Machine-learned estimates follow: all values approximate what the named method would give, and none is a calculation or measurement. Some random noise has been added.

The short answer is that the ML-hybrid DFT (HSE06) binding energy for neutral defects (positive if bound) for the As-Mo pair (As_P–Mo_i) in zinc-blende InP is about 0.6 eV.
The short answer is that the ML-hybrid DFT (HSE06) binding energy (positive if they attract) (between neutral defects) for a pair made of the sulfur interstitial and the titanium interstitial in h-boron nitride is about 4.6 eV.
For reference, the ML-hybrid DFT (HSE06) binding energy (positive if they attract) (between neutral defects) for the (Sb_As–Naᵢ) defect complex in GaAs (gallium(III) arsenide) is 0.1 eV.
In this work, the E_bind (neutral defects, isolated defects minus complex) for an interstitial hydrogen atom complexed with an interstitial zinc atom (H(i)–Zn(i)) in 2H-WSe2 at the ML-hybrid DFT (HSE06) level is 1.43 eV.
ML-hybrid DFT (HSE06) | Si on N's site next to Te on N's site in wurtzite GaN (P63mc) | pairing energy (positive if bound) for neutral pair from neutral constituents | 2.6 eV
